- CoTe₁₈Ir₂Pd₃ (P4/mmm): ML-r²SCAN resistivity times mean free path 25.2 ×10⁻¹⁶ Ω m²
- GaO(OH) (Cmc2₁): ML-r²SCAN+U+rVV10 highest phonon frequency 3295 cm-1
- Fe₄Mg₅Ga (P4/mmm): ML-r²SCAN lowest plasma frequency 2.81 eV
- Zn3InRhS6 (R-3c): ML-r²SCAN hole mass (along c) 1.89 m_e
- Zr₄SbAs₂B (P-6m2): ML-r²SCAN unscreened plasma energy of free electrons 2.77 eV
- Li₄AgSbO₆ (C2): ML-r²SCAN+U shifted to the HSE06 gap direct absorption at 589 nm 0.0 per μm
- NaZnGaAs₂ (Pnma): ML-HSE06+D3 magnetic moment 0.000 μB/atom
- Sc2Zn4ThO4S5 (P-4m2): ML-DD-r²SCANH with spin-orbit coupling excess of the least direct gap over the band gap by DD-r2SCANH 0.011 eV